Output of a DFT surrogate for known or invented materials (not first-principles results)

When a MgGeAs2(101) (I-42d)/MgB4(101) (Pnma) junction, fit 2 is calculated with ML-r²SCAN+rVV10, the interface dipole (ID) is 1.18 eV.

We ran ML-r²SCAN+rVV10 on an Ag2SiO3(001) (P212121)/ZnGeN2(010) (Pna21) junction and found that its interface dipole (ID) is -0.62 eV.

We ran ML-r²SCAN+rVV10 on P42/mnm SnO2(100) on R3m InGaZnO4(11-20) and found that its interface dipole (ID) is 1.11 eV.

We ran ML-r²SCAN+rVV10 on an YZn(100) (Pm-3m)/AlSb(110) (F-43m) junction and found that its interface dipole (ID) is -0.94 eV.

We ran ML-r²SCAN+rVV10 on Pm-3m TmMg(110) on I-42m Ag2BaGeS4(001), fit 2 and found that its interface dipole (ID) is -0.49 eV.

We ran ML-r²SCAN+rVV10 on a Ni3C(10-14) (R-3c)/SrTiO3(110) (Pm-3m) junction and found that its interface dipole (ID) is 0.45 eV.

When Fd-3m TiW(111) [bcc (111)] on Pmn21 AgCd2GaS4(100) is calculated with ML-r²SCAN+rVV10, the interface dipole (ID) is -1.34 eV.

We ran ML-r²SCAN+rVV10 on I41/amd NbBO4(110) on Pnma LaGaO3(100) and found that its interface dipole (ID) is 1.81 eV.